- monoclinic Ba$_{8}$CaIn$_{2}$Sn$_{2}$Pt$_{3}$ [C2/m], v$_{Ba}$[0], barium chemical potential at its upper limit: ML-DFT-r2SCAN E$_{form}$ 1.77 eV
- tetragonal Ca$_{3}$Ge$_{2}$O$_{7}$ [I4/mmm], temperature: 300: ML-DFT-r2SCAN average lattice thermal conductivity κ$_{L}$ at 300 K without isotope scattering (Boltzmann transport equation, r2SCAN) 7.3 W m-1 K-1
- a-Al$_{2}$O$_{3}$/crystalline V$_{3}$ZrC$_{4}$ interface: ML-DFT-r2SCAN (remark: a learned potential made the glass; this method failed a lab check) effective workfunction Φ$_{eff}$ 4.25 eV
- tetragonal AgYGeSe$_{4}$ [I$\bar{4}$], (100)-oriented surface, from the bulk band edges: ML-DFT-HSE06 E$_{vac}$ − E$_{VBM}$ 6.53 eV
- Ir(111) on OsO2(101) (rutile structure): ML-r²SCAN+rVV10 (remark: this method failed a lab check) interfacial work of separation 2.48 J m⁻²
- glassy SnO$_{2}$–WO$_{3}$–In$_{2}$O$_{3}$ (74.9 mol% SnO$_{2}$, 18.2 mol% WO$_{3}$, 7 mol% In$_{2}$O$_{3}$): ML-r²SCAN+rVV10 (remark: a learned potential made the glass) density (d) 6.64 g/cm3
- interface of In$_{0.125}$Al$_{0.875}$As$_{0.625}$Sb$_{0.375}$ with In$_{0.25}$Ga$_{0.75}$As$_{0.3125}$P$_{0.6875}$ (substrate: GaAs(001)): ML-HSE06+SOC (remark: this method failed a lab check) CBM of In$_{0.25}$Ga$_{0.75}$As$_{0.3125}$P$_{0.6875}$ relative to In$_{0.125}$Al$_{0.875}$As$_{0.625}$Sb$_{0.375}$ 0.08 eV
- IrB [P-6m2], Ir migration by the vacancy mechanism, path: the easiest: ML-r²SCAN on a learned potential's paths E$_{m}$ 2.81 eV
- rock salt-structured LiF (110)/Nb (110) interface: ML-r²SCAN+rVV10 (remark: this method failed a lab check) interfacial work of separation 0.71 J m⁻²
- Hf-terminated aluminium diboride-structured HfB$_{2}$ (0001)/Pt$_{3}$Sn (111) interface: ML-r²SCAN+rVV10 (remark: this method failed a lab check) interfacial work of separation 5.03 J m⁻²
- hexagonal Pa$_{3}$Zn$_{15}$RuWAu$_{12}$ [P$\bar{6}$2m], (20$\bar{2}$1)-oriented surface: ML-DFT-r2SCAN surface energy γ 1.22 J m⁻²
- cubic HfFeIrIn [F$\bar{4}$3m], (210)-oriented surface: ML-DFT-r2SCAN electron work function 4.04 eV
- orthorhombic BaZnOS (010)/cubic TbNiSb (110) heterojunction, coincidence cell 3: ML-r²SCAN+rVV10 with HSE06 band edges (remark: 4f levels left out) VBM of BaZnOS relative to TbNiSb -2.50 eV
- interface of β-Al$_{0.5}$Lu$_{0.25}$Ga$_{1.25}$S$_{3}$ with β-AlIn$_{0.25}$Ga$_{0.75}$O$_{3}$ (substrate: β-Al$_{1.5}$In$_{0.25}$Ga$_{0.25}$O$_{3}$(001)): an ML model of a dielectric-dependent hybrid+SOC (remark: this method failed a lab check) CBM of β-AlIn$_{0.25}$Ga$_{0.75}$O$_{3}$ relative to β-Al$_{0.5}$Lu$_{0.25}$Ga$_{1.25}$S$_{3}$ 0.19 eV
- Mg13Se7S6 [R-3], (0001) surface: ML-DFT-r2SCAN H adsorption energy (r2SCAN) 1.48 eV
- ScTi2N2 [Immm], (100) surface: ML-DFT-r2SCAN electron work function 3.09 eV
- rhombohedral HgGa$_{4}$As$_{4}$Te [R3m], Ge$_{Ga}$: ML-DD-RSH-CAM (remark: further charges may be stable) donor level (+/0) above E$_{v}$ 0.79 eV
- tetragonal CsAgO (110)/cubic AlAs (111)A interface: ML-r²SCAN+rVV10 (remark: this method failed a lab check) interfacial work of separation 1.00 J m⁻²
- cubic Au (gold) [Fm$\bar{3}$m], V in dilute solid solution: ML-DFT-r2SCAN solution energy referenced to the solute's elemental chemical potential -0.27 eV
- Sc3Ni3Al [Cmcm]: ML-DFT-r2SCAN bulk modulus B$_{0}$ 113 GPa
- Ni (100)–1L-SnS interface: ML-r²SCAN+rVV10 with HSE06 band edges (remark: this method failed a lab check) electron Schottky barrier 0.69 eV
- interface of Al$_{0.375}$Ga$_{0.625}$As with Hg$_{0.125}$Mg$_{0.875}$S$_{0.375}$Se$_{0.625}$ (substrate: GaSb(110)): ML-HSE06+SOC (remark: this method failed a lab check) CBM of Hg$_{0.125}$Mg$_{0.875}$S$_{0.375}$Se$_{0.625}$ relative to Al$_{0.375}$Ga$_{0.625}$As 0.35 eV
- orthorhombic YMnInTe$_{3}$ [Pnma]: ML-r²SCAN+rVV10 rigidity modulus 15.2 GPa
- CuZnGaSe3 [Cm], Cu vacancy: ML-DD-RSH-CAM (remark: further charges may be stable) acceptor level (0/-) above E$_{v}$ 0.14 eV
- monoclinic LaAuO$_{2}$ [P2$_{1}$/m], (100)-oriented surface: ML-DFT-r2SCAN surface energy γ 0.58 J m⁻²
- glassy HfO$_{2}$–BaO (59 mol% HfO$_{2}$, 41 mol% BaO): ML-r²SCAN+rVV10 (remark: a learned potential made the glass) ΔE$_{f}$ -3.55 eV per atom
- trigonal Pt$_{5}$Cu$_{4}$ [P$\bar{3}$m1]: ML-DFT-r2SCAN free-carrier plasma frequency 6.19 eV
- amorphous In58Zn28W9Ga5 oxide: ML-r²SCAN+rVV10 (remark: a learned potential made the glass) density (d) 6.63 g/cm3
- interface of Si$_{0.40625}$Ge$_{0.59375}$ with In$_{0.125}$Al$_{0.5}$Ga$_{0.375}$As (substrate: Si(001)): ML-HSE06+SOC (remark: this method failed a lab check) CBM of In$_{0.125}$Al$_{0.5}$Ga$_{0.375}$As relative to Si$_{0.40625}$Ge$_{0.59375}$ 0.16 eV
- Ca4Sn2O7F2 [P21/c], Ca vacancy: ML-DFT-HSE06 (remark: further charges may be stable) acceptor level (0/-) above E$_{v}$ 1.06 eV
- cubic TiNbVW [F$\bar{4}$3m]: ML-DFT-r2SCAN bulk modulus B$_{0}$ 171 GPa
- interface of MgSe$_{0.8125}$Te$_{0.1875}$ with AlAs (substrate: In$_{0.375}$Ga$_{0.625}$As(001)): ML-HSE06+SOC (remark: this method failed a lab check) CBM of AlAs relative to MgSe$_{0.8125}$Te$_{0.1875}$ -0.22 eV